Estimated by a model fitted to DFT

Au (100)/LaMg2 (100) by ML-estimated r2SCAN+rVV10 => work of separation 3.06 J/m²
ThN (100)/triclinic HfZrO4 (101) [baddeleyite (-101)] by ML-estimated r2SCAN+rVV10 (remark: this method failed a lab check: work of separation) => work of separation 1.69 J/m²
Nb3Au (100)/LiZn (110) by ML-estimated r2SCAN+rVV10 => work of separation 2.9 J/m²
Ga-ended Ti2GaC (0001)/Tl (0001) interface by ML-estimated r2SCAN+rVV10 (remark: this method has passed no lab check, and failed one on pairs that react) => work of separation 1.15 J/m²
WSi-ended W5Si3 (110)/Ni (111) interface by ML-estimated r2SCAN+rVV10 (remark: this method has passed no lab check, and failed one on pairs that react) => work of separation 4.57 J/m²
YCo5 (11-21)/HfIr3 (111) by ML-estimated r2SCAN+rVV10 => work of separation 4.32 J/m²
polar orthorhombic hafnia-structured ZrO2 (210)/Ag (001) interface by ML-estimated r2SCAN+rVV10 (remark: this method failed a lab check: a work of adhesion's change between two substrates) => work of separation 0.85 J/m²
P-3m1 PdTe2(0001) on P4mm BaTiO3(100) by ML-estimated r2SCAN+rVV10 (remark: this method failed a lab check: work of separation) => work of separation 0.52 J/m²
Co2FeSi (100)/monoclinic Al2O3 (100) by ML-estimated r2SCAN+rVV10 (remark: this method failed a lab check: work of separation) => work of separation 1.09 J/m²
Al (110)/Ag (111) by ML-estimated r2SCAN+rVV10 => work of separation 1.81 J/m²
Pnma Sr2Ge(100) on P42/mnm ZnSb2O6(101) by ML-estimated r2SCAN+rVV10 => work of separation 2.72 J/m²
Mo2N (001)/Os (0001) interface by ML-estimated r2SCAN+rVV10 (remark: this method has passed no lab check, and failed one on pairs that react) => work of separation 4.24 J/m²